1. rhombohedral Tl4HfS4 (R-3): ML-r²SCAN+rVV10 bulk modulus under hydrostatic loading 32 GPa
2. orthorhombic Ba2HgSe2 (Cmcm): ML-r²SCAN+rVV10 bulk modulus under hydrostatic loading 34 GPa
3. triclinic Li2TePbS5 (P-1): ML-r²SCAN+rVV10 bulk modulus under hydrostatic loading 31 GPa
4. cubic Sr3LaBi3 (Im-3): ML-r²SCAN+rVV10 bulk modulus under hydrostatic loading 33 GPa
5. rhombohedral Au6IrF12 (R-3): ML-r²SCAN bulk modulus under hydrostatic loading 43 GPa
6. tetragonal Zn15Cu2GeRu6 (I4/mmm): ML-r²SCAN bulk modulus under hydrostatic loading 151 GPa
7. monoclinic KSi3O2(AsO4)2 (C2/m): ML-r²SCAN bulk modulus under hydrostatic loading 27 GPa
8. trigonal TiNbSnC (P-3m1): ML-r²SCAN bulk modulus under hydrostatic loading 156 GPa
9. Sc2As2CS3 (P2): ML-r²SCAN+rVV10 bulk modulus under hydrostatic loading 48 GPa
10. tetragonal Zr2CoSc (P42): ML-r²SCAN bulk modulus under hydrostatic loading 93 GPa
11. NbZnIr2 (P4/mmm): ML-r²SCAN bulk modulus under hydrostatic loading 248 GPa
12. tetragonal Ni6InSe (P4/mmm): ML-r²SCAN bulk modulus under hydrostatic loading 171 GPa
13. monoclinic Se22H22O4 (Pc): ML-r²SCAN+rVV10 bulk modulus under hydrostatic loading 14 GPa
14. YVGe (P4/nmm): ML-r²SCAN bulk modulus under hydrostatic loading 97 GPa
15. hexagonal YScCu2Ga2 (P63/mmc): ML-r²SCAN bulk modulus under hydrostatic loading 90 GPa
16. orthorhombic La3Zr2In4Ga8Fe3 (Immm): ML-r²SCAN bulk modulus under hydrostatic loading 82 GPa